Learned estimates of DFT results for real and hypothetical materials:

Task: estimate the ML-DFT-r2SCAN result for triclinic BaVO2(PO4) (P1, #1).
Answer: bulk elastic modulus 69 GPa

Task: estimate the ML-DFT-r2SCAN result for orthorhombic CsLuMgTe3 (Cmcm, #63).
Answer: low-frequency dielectric constant 11.0

Task: estimate the ML-DFT-r2SCAN result for AlCd/a-SiO2 (remark: a learned potential made the glass).
Answer: rigid work of separation 0.31 J/m2

Task: estimate the ML-r2SCAN+rVV10 result for Rh(111) on MgTiO3(10−14) (ilmenite structure) (remark: this method failed a lab check).
Answer: work of interfacial separation per unit area 1.26 J/m2

Q: What does ML-DFT-r2SCAN give for a neutral vacant O site in tetragonal Zr2TiO6 (I4_1/amd, #141) (under oxygen-rich conditions)?
A: The energy of formation is 5.76 eV.

Task: estimate the ML model of a dielectric-dependent hybrid with spin–orbit coupling result for the SrTiO3/KSbO3 interface grown on Sr0.5Pb0.5TiO3(001) (remark: this method failed a lab check).
Answer: barrier height for electrons going from SrTiO3 to KSbO3 -2.62 eV

Q: What does ML-DFT-r2SCAN give for Nb3Ta/a-ZrO2, with 7 O/nm² at the interface (remark: a learned potential made the glass; this method failed a lab check)?
A: The EWF is 4.05 eV.

Task: estimate the ML-HSE06 with spin–orbit coupling result for the GaAsSb (Sb content 68.75%)/AlAsSb (Sb content 87.5%) interface grown on GaSb(001) (remark: this method failed a lab check).
Answer: barrier height for electrons going from GaAs0.3125Sb0.6875 to AlAs0.125Sb0.875 0.75 eV

Task: estimate the ML-DD-RSH-CAM result for Zr at the Er position in orthorhombic CsErCdTe3 (Cmcm, #63) (remark: further charges may be stable; 4f levels left out).
Answer: acceptor ionization energy (0/-1) 2.17 eV

Task: estimate the ML-r2SCAN+U result for rhombohedral RbV2Cr3S2O14 (R-3, #148).
Answer: rigidity modulus 41.1 GPa

Q: What does ML-r2SCAN with HSE06 band edges give for K on Se's site in K2Co3Se4 (Fmmm) (remark: further charges may be stable)?
A: The (+1/0) level relative to the valence band maximum is 1.00 eV.

Q: What does ML-DFT-HSE06 give for monoclinic KY2AgTe4 (C2/m, #12)?
A: The predicted electronic band gap is 1.40 eV.

Q: What does ML-r2SCAN+rVV10 give for amorphous Si70La19Hf11 oxide (remark: a learned potential made the glass)?
A: The density ρ is 3.83 g/cm3.

Task: estimate the ML-r2SCAN+U result for the (013) face of orthorhombic ordered Ni2Sn0.5Ge0.5O4 (Immm, #71).
Answer: specific surface energy 1.59 J/m2

Q: What does ML-r2SCAN+rVV10 give for melt-quenched amorphous SiPON (32.7 at.% Si, 2.8 at.% P, 48.3 at.% O and 16.1 at.% N) (remark: a learned potential made the glass)?
A: The E_form is -2.35 eV/atom.

Task: estimate the ML-r2SCAN+rVV10 result for melt-quenched amorphous SiHfON (29.8 at.% Si, 7.4 at.% Hf, 39.6 at.% O and 23.2 at.% N) (remark: a learned potential made the glass).
Answer: Young's modulus 129 GPa